# Properties predicted by machine learning (not calculations)

Task: estimate the ML-r²SCAN with HSE06 band edges result for TiZn3 in contact with aluminum antimonide (110) (remark: this method failed a lab check).
Answer: n-type Schottky barrier 0.9 eV

Task: estimate the ML-HSE06 on a learned potential's paths result for migration of the Se interstitial in Be4Hg4SeTe7 (P6_3mc) (path: the easiest).
Answer: migration energy 0.5 eV

Task: estimate the ML-DFT-r2SCAN result for MgTe2O5 (Pbcn) (at 300 K).
Answer: monoisotopic lattice thermal conductivity 2.7 W/(m·K)

Q: What does ML-r²SCAN+rVV10 with HSE06 band edges give for a film of fluorite-type PtIn2 (111) on aluminum monosulfide (0001) (P-6m2), fit 2 (remark: this method failed a lab check)?
A: The n-type Schottky barrier is 0.3 eV.

Q: What does ML-DFT-r2SCAN give for the (101) surface of Ni5GaP (P4/mmm)?
A: The surface energy σ is 2.1 J m⁻².

Task: estimate the ML-r²SCAN+U result for the calcium thorium vanadium oxide CaThV2O8 (I-4).
Answer: formation energy -3.2 eV atom⁻¹

Task: estimate the ML-DFT-r2SCAN result for a-Co0.38Hf0.34Fe0.14Si0.14 (remark: a learned potential made the glass).
Answer: density 11.0 g cm⁻³

Task: estimate the ML-DFT-r2SCAN result for melt-quenched amorphous gallium scandium oxide (Sc/(Ga+Sc) = 0.16) (remark: a learned potential made the glass).
Answer: estimated E_g (with band tails) 3.3 eV